Surrogate-model predictions

{"compound": "Si(100) with an Ag(111) overlayer", "method": "ML-predicted r²SCAN+rVV10", "remark": "this method failed a lab check: work of separation", "work of separation [J/m²]": 2.04}
{"compound": "Cu3Sn(001) with a hexagonal NbN(10-10) overlayer", "method": "ML-predicted r²SCAN+rVV10", "work of separation [J/m²]": 1.08}
{"compound": "NbP(103) with an YNi2(100) overlayer", "method": "ML-predicted r²SCAN+rVV10", "work of separation [J/m²]": 3.3}
{"compound": "Pm-3m YPt3(100) on Im-3m Mo(110)", "method": "ML-predicted r²SCAN+rVV10", "work of separation [J/m²]": 5}
{"compound": "Lu2WO6(001) with a rhombohedral LaAlO3(10-14) overlayer", "method": "ML-predicted r²SCAN+rVV10", "work of separation [J/m²]": 2.5}
{"compound": "I-42m Cu2CdSnS4(001) on F-43m GaAs(100)", "method": "ML-predicted r²SCAN+rVV10", "work of separation [J/m²]": 0.92}
{"compound": "LaOF(100) with a LaLuO3(001) overlayer", "method": "ML-predicted r²SCAN+rVV10", "work of separation [J/m²]": 1.3}
{"compound": "Pd16S7(110) with a Pd3S(110) overlayer", "method": "ML-predicted r²SCAN+rVV10", "work of separation [J/m²]": 2.71}
{"compound": "AlGaN2(010) [wurtzite (10-10)] with a BeF2(10-10) overlayer", "method": "ML-predicted r²SCAN+rVV10", "work of separation [J/m²]": 1.76}
{"compound": "NaRhO2(10-14) with a Pt2Si(100) overlayer", "method": "ML-predicted r²SCAN+rVV10", "remark": "this method failed a lab check: work of separation", "work of separation [J/m²]": 1.57}
{"compound": "ScB2(11-20) with a Lu(10-10) overlayer", "method": "ML-predicted r²SCAN+rVV10", "work of separation [J/m²]": 4.13}
{"compound": "Pnma NiSi(001) on P42/mnm CrO2(100)", "method": "ML-predicted r²SCAN+rVV10", "work of separation [J/m²]": 2.38}
{"compound": "BaGeO3(001) with a Pt(100) overlayer", "method": "ML-predicted r²SCAN+rVV10", "remark": "this method failed a lab check: work of separation", "work of separation [J/m²]": 1.04}
{"compound": "Pm-3m FeCo(110) on P-3m1 La2O2Se(0001)", "method": "ML-predicted r²SCAN+rVV10", "remark": "this method failed a lab check: work of separation", "work of separation [J/m²]": 1.27}
{"compound": "I-42d CuInS2(110) on P-4m2 CdZnTe2(100) [zincblende (110)]", "method": "ML-predicted r²SCAN+rVV10", "work of separation [J/m²]": 0.39}
{"compound": "R-3c GaBO3(10-11) on Pnma SrCaGe(100)", "method": "ML-predicted r²SCAN+rVV10", "work of separation [J/m²]": 1.61}